Estimates, from a fitted model

For each compound: ML-estimated band-gap energy [eV]; ML-estimated elastic modulus [GPa]; ML-estimated formation enthalpy [eV/atom]
Mg0.2Mn0.8GeN2 2.80, 190, -0.48
Cs1.7Rb0.3SnGeBr6 2.02, 19.5, -1.31
K1 Pb1 Sb1 Se3 1.20, 31.1, -0.62
TmP4.85As0.15 0.71, 99, -0.61
Mo0.02W0.98Se2 1.56, 90, -0.65
CaYCu0.98Ag0.02S3 2.56, 84, -1.89
SiAg2Pd3Se9 0.96, 39.5, -0.30
Ba0.01Sr1.99GeO4 5.08, 108, -2.86
Se3 Tl4 Zn1 0.99, 28.1, -0.43
Ga0.81B0.19N 3.82, 310, -0.75
Ag1 Cu1 Se4 Y2 (I-42d) 1.86, 62, -1.37
B0.306Ca0.034Co1.52In0.14O3 1.53, 188, -1.56
I-4 Cu1.8Tl0.2ZnSnS4 1.44, 74, -0.58
Na1 O3 Tb1 3.70, 106, -2.74
Sr0.7Ca0.3MgZnN2 2.32, 152, -0.73
Ga1 S4 Sc1 Sr1 2.84, 67, -1.81
Pb0.89SeSr0.11 0.46, 66, -0.65
C6Cl4.8Br1.2 3.62, 13.7, -0.07
K0.99Na0.01NO3 4.32, 20.2, -1.03
C2/m FeBi4O7 1.73, 81, -1.28
GeS1.96O0.04 3.45, 36.3, -0.46
In0.08Ga0.92Sb 0.64, 77, -0.20
Al0.7Sb1.3Te0.06 0.89, 64, -0.22
Mn3O4Nb 1.46, 160, -2.09